These calculated values have been blurred a little, so none is exact

3C-SiC in #216, H–H defect pair (Hᵢ–Hᵢ) / approximate HSE06 hybrid DFT / binding energy for (Hᵢ–Hᵢ)⁰ from Hᵢ⁻ + Hᵢ⁺ (isolated defects minus complex): 1.19 eV
α-Al₂O₃ in #167, N–vacancy defect pair (N(O)–V(Al)) / approximate HSE06 hybrid DFT (remark: N_O–v_Al(+1) can rearrange into a lower defect; N_O–v_Al can rearrange into a lower defect; v_Al can rearrange into a lower defect) / binding energy for (N(O)–V(Al))⁺ from N(O)⁺ + V(Al)⁰ (isolated defects minus complex): 4.4 eV
monoclinic HfO2 in P21/c, Ba on Hf's site next to Si on Hf's site / approximate HSE06 hybrid DFT / binding energy for (Ba(Hf)–Si(Hf))²⁻ from Ba(Hf)²⁻ + Si(Hf)⁰ (isolated defects minus complex): 1.51 eV
alpha-quartz SiO2 in P3221, Mg on Si's site next to S on O's site / approximate HSE06 hybrid DFT (remark: the host may rearrange around Mg_Si(0)) / binding energy for neutral defects (isolated defects minus complex): 3.89 eV
monoclinic Ga₂O₃, Hf–O defect pair (Hf(Ga)–Oᵢ) / approximate HSE06 hybrid DFT / binding energy for neutral defects (isolated defects minus complex): 2.04 eV
diamond cubic Si in Fd-3m, N on Si's site next to Zn on Si's site / approximate HSE06 hybrid DFT / binding energy for (N(Si)–Zn(Si))⁻ from N(Si)⁰ + Zn(Si)⁻ (isolated defects minus complex): 2.08 eV
HfZrO4 in Pc, Al on Hf's site next to La on Hf's site, an ordered alloy / approximate HSE06 hybrid DFT (remark: the host may rearrange around Al_Hf–La_Hf(+1); the host may rearrange around La_Hf(+1)) / binding energy for (Al(Hf)–La(Hf))⁺ from Al(Hf)⁰ + La(Hf)⁺ (isolated defects minus complex): 1.61 eV
bixbyite In₂O₃ in #206, Mo–F defect pair (Mo(In)–Fᵢ) / approximate HSE06 hybrid DFT (remark: F_i can rearrange into a lower defect) / binding energy for neutral defects (isolated defects minus complex): 2.36 eV